Approximate values from a learned model

Task: estimate the ML model of the study of a defect (r²SCAN+rVV10, against HSE06's band edges) result for C on N's site in ZnGeN2 (Pna21) (remark: further charges may be stable).
Answer: ΔHf of the defect at EF = E_VBM + Eg/2 in its most favorable growth limit 2.48 eV

Q: What does ML-r²SCAN+rVV10 give for amorphous Ge14Ga42Se44 (remark: a learned potential made the glass)?
A: The Young's modulus E is 52.5 GPa.

Task: estimate the ML-DFT-r2SCAN result for Zr2IrPtCu2In2 (P-4m2, No. 115).
Answer: formation enthalpy -0.57 eV/atom

Task: estimate the ML-DFT-r2SCAN result for Al6P2Te (P21/c, No. 14).
Answer: free-carrier plasma frequency 3.08 eV

Task: estimate the ML-r²SCAN and r²SCAN+rVV10 result for Zn3BeSe4 (P3121, No. 152).
Answer: high-frequency dielectric constant ε∞ 6.32

Task: estimate the ML-r²SCAN+rVV10 result for 2L-Pu2CuS4 (remark: this method failed a lab check).
Answer: W_sep 0.373 J/m2

Q: What does ML-r²SCAN+U give for Cr2TiO6 (Pbam, No. 55)?
A: The K0 is 224 GPa.

Q: What does ML-DFT-HSE06 give for a V_Ga center in Ga3SbAs2 (I-4m2, No. 119) (remark: further charges may be stable)?
A: The (0/-1) thermodynamic transition level above the valence band edge is 0.10 eV.

Q: What does ML-r²SCAN+rVV10 give for non-crystalline Ge–Si–As–Se (16 at.% Ge, 3 at.% Si, 6 at.% As and 75 at.% Se) (remark: a learned potential made the glass)?
A: The Young's modulus E is 12.8 GPa.

Q: What does ML-DFT-HSE06 give for Y4NiV3O12 (P-1, No. 2)?
A: The estimated band gap is 2.04 eV.

Task: estimate the ML-r²SCAN with HSE06 band edges result for InAlP2 (001) contacted by TiSb2 (remark: this method failed a lab check).
Answer: Ec − EF at the interface 1.07 eV

Task: estimate the ML-r²SCAN with HSE06 band edges result for a Si_N center in MgCN2 (P63/mmc, No. 194) (in the growth limit that most favours this defect) (remark: further charges may be stable).
Answer: E_form (EF at midgap) 7.88 eV

Task: estimate the ML-DD-RSH-CAM result for a Co_Mo center in SrMoO4 (I41/a, No. 88) (remark: further charges may be stable).
Answer: (+1/0) thermodynamic transition level above the valence band edge 1.80 eV

Q: What does ML-DFT-HSE06 give for NaYO2 (P21/c)?
A: The high-frequency dielectric constant ε∞ is 3.09.

Q: What does ML-r²SCAN+rVV10 give for Rb7Cd3S2Cl9 (Pna21)?
A: The hole effective mass mp* is 8.1 m0.

Task: estimate the ML model of a dielectric-dependent hybrid + SOC result for β-Ga2O3/β-Ga1.5In0.5O3, (001) orientation, at the in-plane lattice constant of β-Al0.75In0.25GaO3 (remark: this method failed a lab check).
Answer: CBO (β-In0.5Ga1.5O3 relative to β-Ga2O3) -0.33 eV